These calculated values have been blurred a little, so none is exact.

Entry for Cu as an interstitial at the interface of Al0.5Ga0.5As on GaAs(001) (1.56×10¹⁴ per cm²): approximate HSE segregation energy (from the interior of GaAs) = about -0.2 eV.
The approximate r²SCAN prediction for the partition energy (inside In0.25Ga0.75N less inside GaN) of Mg in place of Ga or In at the interface of In0.25Ga0.75N on GaN(0001) (2.85×10¹⁴ per cm²) is about -0.1 eV.
Within approximate HSE, the binding energy (positive if they attract) (between neutral defects) for a lithium–oxygen defect pair (Li_Al–O_N) in wurtzite aluminium nitride comes to 5.8 eV.
What does approximate HSE give for the binding energy (positive if they attract) (between neutral defects) of a chlorine–titanium defect pair (Cl_C–Ti_Si) in 4H-carborundum? 1.48 eV.
Next is As on Ga's site next to Se on As's site in zinc-blende GaAs (F-43m), where approximate HSE puts the binding energy (positive if they attract) (between neutral defects) at 0.73 eV.
Question: For a vertical germanium monohydride/bismuth tellurobromide heterostructure of monolayers (remark: unreliable, as it has next to no gap; this method failed a lab check: barrier for holes), what is the hole barrier from the lower sheet into the upper in approximate r²SCAN+rVV10 with HSE06 band edges? Answer: about -1.4 eV.
The approximate r²SCAN value of the transition level above valence band (+1/0) for an iron–nitrogen defect pair (Fe_Ga–N_O) in beta-gallium sesquioxide is 0.6 eV.
Here the segregation energy (from the interior of Si) for an interfacial P_Ge or P_Si defect in the Si₀.₅Ge₀.₅/Si(110) heterostructure (0.6×10¹⁴ per cm²) (remark: the alloy is an ordered stand-in) is given by approximate r²SCAN as 0.0 eV.
For a system consisting of an interfacial Sb_Ge or Sb_Si defect in the Si₀.₅Ge₀.₅/Si(001) heterostructure (1.69×10¹⁴ per cm²) (remark: the alloy is an ordered stand-in), the approximate HSE segregation energy (from the interior of Si) is about -0.1 eV.
In the case of vanadium diffusing interstitially in zinc-blende gallium monophosphide (q = 0, unpaired electrons: 5), the migration barrier (in all three dimensions) from approximate r²SCAN is about 0.6 eV.
For Fm-3m AgCl(100) on Pnma Sb2S3(100), approximate r²SCAN+rVV10 gives the work of separation as 0.33 J/m².
Estimated free energy of segregation to grain boundaries for La solute in Pd at 800 K (approximate r²SCAN): about -0.74 eV.
Turning to an aluminum–fluorine defect pair (Al_Ga–Fᵢ) in wurtzite gallium mononitride (remark: Al_Ga–F_i can rearrange into a lower defect; F_i can rearrange into a lower defect), the approximate r²SCAN binding energy (positive if they attract) (Al_Ga(0) + F_i(-1) → Al_Ga–F_i(-1)) amounts to about 0.5 eV.
At the approximate r²SCAN level, the segregation energy (from the interior of GaN) for zinc substituted for gallium or indium at the interface between In₀.₂₅Ga₀.₇₅N and the GaN(0001) substrate (2.85×10¹⁴ per cm²) is -0.11 eV.
In approximate r²SCAN, the segregation energy (from the interior of GaAs) associated with N in place of As or P at the interface of In0.5Ga0.5P on GaAs(001) (0.78×10¹⁴ per cm²) is about -0.23 eV.
As for vacancy-assisted diffusion of substitutional cobalt on iridium sites in fcc iridium, the top of the highest hop in which the guest moves with approximate r²SCAN comes out at about 1.25 eV.
If you need the binding energy (positive if they attract) (between neutral defects) for a germanium–hydrogen defect pair (Ge_Si–Hᵢ) in 4H-carborundum, approximate HSE gives -0.47 eV.
